Machine-learning estimates, not calculations

{"compound": "PdCoO2(01-15) deposited on hexagonal CdS(11-20)", "method": "estimated r2SCAN+rVV10", "remark": "this method failed a lab check: work of separation", "separation work [J m-2]": 1.34}
{"compound": "MoP(0001) deposited on Ni2Si(101)", "method": "estimated r2SCAN+rVV10", "separation work [J m-2]": 4.85}
{"compound": "β-W(110) deposited on cubic HfO2(110)", "method": "estimated r2SCAN+rVV10", "remark": "this method failed a lab check: work of separation", "separation work [J m-2]": 2.74}
{"compound": "SiSe2(010) deposited on AgGaS2(101)", "method": "estimated r2SCAN+rVV10", "separation work [J m-2]": 0.34}
{"compound": "ZrH2(112) deposited on Ti2O(01-11)", "method": "estimated r2SCAN+rVV10", "separation work [J m-2]": 2.15}
{"compound": "CoAl(110) bonded to BaO(001)", "method": "estimated r2SCAN+rVV10", "remark": "this method failed a lab check: a work of adhesion's change between two substrates", "ideal work of separation (W_sep) [J m-2]": 0.7}
{"compound": "Pbca ZnSb(001) on P21/c ZrO2(111)", "method": "estimated r2SCAN+rVV10", "separation work [J m-2]": 0.54}
{"compound": "TmAu(110) deposited on Na(110)", "method": "estimated r2SCAN+rVV10", "separation work [J m-2]": 1.04}
{"compound": "V2C(110) deposited on Ta3Al2C(110)", "method": "estimated r2SCAN+rVV10", "separation work [J m-2]": 5.19}
{"compound": "LaZn(100) deposited on cubic ZnS(100)", "method": "estimated r2SCAN+rVV10", "remark": "this method failed a lab check: work of separation", "separation work [J m-2]": 2.59}
{"compound": "ScRh3(100) deposited on RuS2(100)", "method": "estimated r2SCAN+rVV10", "remark": "this method failed a lab check: work of separation", "separation work [J m-2]": 3.09}
{"compound": "ZnAl2S4(111) deposited on CaH2(001)", "method": "estimated r2SCAN+rVV10", "separation work [J m-2]": 1.42}
{"compound": "P-3m1 Ge2As2Te5(0001) on Pnma BaCu2Se2(101)", "method": "estimated r2SCAN+rVV10", "separation work [J m-2]": 0.45}
{"compound": "SrSn2As2(0001) deposited on As2S3(010)", "method": "estimated r2SCAN+rVV10", "remark": "this method failed a lab check: work of separation", "separation work [J m-2]": 0.32}
{"compound": "CrB(111) deposited on Mo2N(100)", "method": "estimated r2SCAN+rVV10", "separation work [J m-2]": 3.87}
{"compound": "Pnna BiNbO4(010) on Pnma LaGaO3(110)", "method": "estimated r2SCAN+rVV10", "separation work [J m-2]": 1.13}